Estimates, from a fitted model

The ML-estimated phonon thermal conductivity characteristic of tetragonal Au5Al2Ho (I4/mmm, tetragonal) is 2.76 W m⁻¹ K⁻¹. The ML-estimated phonon thermal conductivity characteristic of Mg3PrP3 is 2.74 W m⁻¹ K⁻¹. The ML-estimated phonon thermal conductivity characteristic of hexagonal Ni0.95Pd0.05HfAs (P-62m, hexagonal) is 2.41 W m⁻¹ K⁻¹.